Ga$_{0.625}$In$_{0.375}$As–ZnSe$_{0.5625}$S$_{0.4375}$ heterointerface on a (001) AlAs$_{0.5625}$Sb$_{0.4375}$ substrate
functional: ML-HSE06 + SOC
remark: this method failed a lab check
CBM of ZnS$_{0.4375}$Se$_{0.5625}$ relative to In$_{0.375}$Ga$_{0.625}$As: 0.57 eV

orthorhombic B5 Li1 Ta4 [Cmcm, #63], pair of Li_Ta and Ta_Li antisite defects, charge: 0
functional: ML-DFT-r2SCAN
defect formation energy E$_{form}$ of a closely spaced antisite pair: 2.72 eV

Al$_{0.66}$Ti$_{0.19}$Ta$_{0.15}$O$_{1.745}$ glass
functional: ML-r2SCAN with HSE06's shift
remark: a learned potential made the glass; this method failed a lab check
predicted E$_{Tauc}$: 4.40 eV

Cd$_{0.5625}$Zn$_{0.4375}$Se–In$_{0.8125}$Al$_{0.1875}$P$_{0.6875}$Sb$_{0.3125}$ heterointerface on a (110) InP substrate
functional: ML-HSE06 + SOC
remark: this method failed a lab check
VBM of Zn$_{0.4375}$Cd$_{0.5625}$Se relative to In$_{0.8125}$Al$_{0.1875}$P$_{0.6875}$Sb$_{0.3125}$: -1.04 eV